Estimates for ideal, clean interfaces

compound  functional  remark  work of separation [J/m²]
Fe3C(110) [Pnma] with a NbRu(110) [P4/mmm] overlayer  estimated r2SCAN+rVV10  -  4.38
I41/amd Mo2N(101) on F-43m SiC(100)  estimated r2SCAN+rVV10  this method failed a lab check: work of separation  6.05
CuGaSe2(101) [I-42d] with a HgIn(10-14) [R-3m] overlayer  estimated r2SCAN+rVV10  this method failed a lab check: work of separation  0.94
HfTe3(001) [P21/m] with a Pd3Sn(100) [Pm-3m] overlayer  estimated r2SCAN+rVV10  -  1.77